| compound | symmetry | method | estimated bandgap energy [eV] |
|---|---|---|---|
| Cs<sub>2</sub>Ag<sub>2</sub>Cu<sub>2</sub>Te<sub>3</sub> | I-4m2 | ML-HSE06+D3 | 1.28 |